Compound & Symmetry & System & Method & Remark & Result \\
\hline
cubic YCsSc$_{3}$ & #221 & (210) slab & ML-DFT (r2SCAN) & - & work function φ 2.61 eV \\
cubic ordered Hg$_{0.75}$Cd$_{0.25}$S & #215 & (100) slab & an ML model of the study of adsorption in HSE06+D4 (starting from r²SCAN+rVV10's structures) & - & O adsorption energy (HSE06+D4) 2.55 eV \\
PdTa12 & Im-3 & (100) surface & ML-DFT (r2SCAN) & - & surface energy γ 2.80 J m⁻² \\
monoclinic Na$_{3}$Co$_{4}$S$_{5}$ & #4 & (100) slab & ML-DFT (r2SCAN) & - & adsorption energy of CO calculated with the r²SCAN functional -0.89 eV \\
Ca$_{27.1}$Si$_{15.3}$O$_{57.6}$ glass & - & - & ML-r²SCAN+rVV10 & a learned potential made the glass & formation energy E$_{f}$ -3.25 eV/atom \\
monoclinic C$_{13}$H$_{12}$ClN$_{3}$O$_{4}$ & #15 & - & ML-r²SCAN, quasi-harmonic to first order & - & α$_{V}$/3 at 300 K (r2SCAN) 21.0 ppm/°C \\
tetragonal ordered TiIn$_{0.5}$Al$_{2.5}$ & #139 & - & ML-DFT (r2SCAN) & - & ħω_p (r²SCAN) 4.12 eV \\
Al$_{27}$La$_{8}$Mg$_{7.2}$O$_{53.7}$N$_{4}$ glass & - & - & ML-r²SCAN+rVV10 & a learned potential made the glass & formation energy E$_{f}$ -3.14 eV/atom \\
La & P63/mmc & dilute Pt solute & ML-DFT (r2SCAN) & - & solution energy referenced to the solute's elemental chemical potential -1.62 eV \\
rhombohedral Bi & #166 & dilute Ga solute & ML-r²SCAN+rVV10 & - & solution energy referenced to the solute's elemental chemical potential 0.59 eV \\
tetragonal ordered ZnTe$_{0.5}$Se$_{0.5}$ & #122 & Sb$_{Te}$ & ML-r²SCAN+rVV10 with HSE06 band edges & further charges may be stable & (-/0) acceptor level above the valence band 0.51 eV \\
monoclinic TaMgN$_{3}$ & #14 & - & ML-DFT (r2SCAN) & - & shear modulus G 92 GPa \\
Ra2SbTaO6 & Fm-3m & - & ML-r²SCAN+U & - & effective mass (holes) 0.47 m₀ \\
amorphous SiO2/HfO2 with an oxide layer of 75% P and 25% V & - & - & ML-DFT (r2SCAN) & a learned potential made the glass; this method failed a lab check; the HfO2 is largely crystalline & threshold-voltage change (ΔV$_{TH}$) -0.457 V \\
I4/mcm Ta2Ni(211) on P-4m2 InGaSb2(100) [zincblende (110)] & - & - & ML-r²SCAN+rVV10 & this method failed a lab check & interfacial work of separation 2.61 J m⁻² \\
cubic TiSiO$_{4}$ & #216 & Mn$_{Ti}$, in the growth that favours it most & ML-r²SCAN with HSE06 band edges & further charges may be stable & formation energy with the Fermi level at midgap 1.12 eV \\
TaP(103)/PbSe(110) junction, fit 3 & - & - & ML-r²SCAN+rVV10 & this method failed a lab check & interfacial work of separation 0.85 J m⁻² \\
BaMoO$_{3}$(100)/ZnTe(100) & - & - & ML-r²SCAN+rVV10 with HSE06 band edges & this method failed a lab check & electron injection barrier 0.77 eV \\
ZrBe/a-Al$_{2}$O$_{3}$ interface, interfacial oxygen 7 nm⁻² & - & - & ML-DFT (r2SCAN) & a learned potential made the glass; this method failed a lab check & eWF 3.66 eV \\
triclinic KC$_{3}$H & #1 & - & ML-hybrid DFT (HSE06) & without LO-TO splitting & highest optical phonon frequency at Γ 2371 1/cm \\
monoclinic AlHfRh$_{2}$ & #13 & (011) slab & ML-RPBE & - & DFT-RPBE adsorption energy E$_{ads}$ of H -0.40 eV \\
rhombohedral HfHgO$_{3}$ & #167 & (12$\bar{3}$2) slab & ML-DFT (r2SCAN) & - & IP 6.31 eV \\
In$_{0.125}$Al$_{0.1875}$Ga$_{0.6875}$As$_{0.5625}$P$_{0.4375}$/In$_{x}$Al$_{1-x}$P (x = 0.25) interface, coherently strained to (110)-oriented GaP & - & - & ML-HSE06 + SOC & this method failed a lab check & conduction band offset E$_{c}$(second layer) − E$_{c}$(first layer) -0.29 eV \\
monolayer ZrS3 on Al(100) & - & - & ML-r²SCAN+rVV10 & - & work of separation without relaxation 0.70 J m⁻² \\
Zn0.1875Cd0.8125Se/In0.5Al0.5As0.5P0.5 on In0.25Ga0.75As(001) & - & - & ML-HSE06 + SOC & this method failed a lab check & valence band offset E$_{v}$(first layer) − E$_{v}$(second layer) -0.28 eV \\
BaZrO$_{3}$/Ba$_{0.5}$Pb$_{0.5}$Zr$_{0.75}$Hf$_{0.25}$O$_{3}$ interface, coherently strained to (001)-oriented YInO$_{3}$ & - & - & an ML model of a dielectric-dependent hybrid + SOC & this method failed a lab check & conduction band offset E$_{c}$(second layer) − E$_{c}$(first layer) -0.32 eV \\
monoclinic Cu$_{3}$Cs$_{4}$F$_{10}$ & #5 & (20$\bar{3}$) slab, from the bulk band edges & ML-DFT (r2SCAN) & - & IP 5.10 eV \\
orthorhombic BiAgSF$_{2}$ & #63 & Li$_{i}$ & ML-r²SCAN with HSE06 band edges & further charges may be stable & (0/+) donor level above the valence band 2.52 eV \\
monoclinic Sn$_{2}$YNaO$_{6}$ & #15 & - & ML-hybrid DFT (HSE06) & - & estimated energy band gap 4.08 eV \\
monolayer SnS on Ru(0001) & - & - & ML-r²SCAN+rVV10 with HSE06 band edges & this method failed a lab check & electron injection barrier 0.82 eV \\
aragonite-type NdBO$_{3}$ & - & (100) slab & ML-DFT (r2SCAN) & - & surface energy γ 0.99 J m⁻² \\
orthorhombic Sc$_{7}$YSiF$_{35}$ & #43 & - & ML-PBEsol+U & - & optical permittivity ε$_{opt}$ 2.90 \\